Machine-learning estimates for real and hypothetical materials (not simulated directly).

formula  method  remark  energy of formation per atom [eV per atom]
S₄₆Sb₄₂Si₁₂ glass  ML-r2SCAN+D3  a learned potential made the glass  -0.29
amorphous Sb90La10 oxide  ML-r²SCAN  a learned potential made the glass  -1.92
Si₀.₃₉Sr₀.₃₉Ta₀.₂₂OxNy glass (N/(N+O) = 0.26)  ML-r²SCAN  a learned potential made the glass  -2.59
Ga₁₃Ge₄Te₈₃ glass  ML-r2SCAN+D3  a learned potential made the glass  -0.02
MgO-Ta₂O₅-SiO₂ glass (20.5 mol% Ta₂O₅ and 15.7 mol% SiO₂, balance MgO)  ML-r²SCAN  a learned potential made the glass  -2.96
SiO₂-MgO-Al₂O₃ glass (44.2 mol% MgO and 10.5 mol% Al₂O₃, balance SiO₂)  ML-r²SCAN  a learned potential made the glass  -2.97
SiO₂-Sc₂O₃-MgO glass (14.4 mol% MgO and 11.1 mol% Sc₂O₃, balance SiO₂)  ML-r²SCAN  a learned potential made the glass  -3.05
Ge₆₅S₁₂Se₁₇Te₆ glass  ML-r2SCAN+D3  a learned potential made the glass  -0.03